{"compound": "P63mc InN(10-10) on Cmcm InTaS4(011)", "method": "ML-r2SCAN+rVV10 with HSE06 band edges", "VBM of InN relative to InTaS4 [eV]": -0.2}
{"compound": "film of cubic BAs(100) on tetragonal LaOF(001)", "method": "ML-r2SCAN+rVV10 with HSE06 band edges", "VBM of BAs relative to LaOF [eV]": 3.4}
{"compound": "Fm-3m AgBr(110) on I4/mmm Sr4As2O(001)", "method": "ML-r2SCAN+rVV10 with HSE06 band edges", "VBM of AgBr relative to Sr4As2O [eV]": -1.0}
{"compound": "film of orthorhombic LaAsTe(001) on cubic BP(110)", "method": "ML-r2SCAN+rVV10 with HSE06 band edges", "VBM of LaAsTe relative to BP [eV]": 0.6}
{"compound": "Fm-3m RbBr(100) on I-42m Zr3GeO8(101)", "method": "ML-r2SCAN+rVV10 with HSE06 band edges", "VBM of RbBr relative to Zr3GeO8 [eV]": 0.2}
{"compound": "film of orthorhombic PtF4(100) on rhombohedral Al2O3(01-12)", "method": "ML-r2SCAN+rVV10 with HSE06 band edges", "VBM of PtF4 relative to Al2O3 [eV]": 0.4}
{"compound": "film of orthorhombic Ba5Sb4(100) on orthorhombic ZnSiN2(010)", "method": "ML-r2SCAN+rVV10 with HSE06 band edges", "VBM of Ba5Sb4 relative to ZnSiN2 [eV]": 2.2}
{"compound": "R-3 CaPdF6(01-12) on F-43m ZnS(111)A, fit 2", "method": "ML-r2SCAN+rVV10 with HSE06 band edges", "VBM of CaPdF6 relative to ZnS [eV]": -3.1}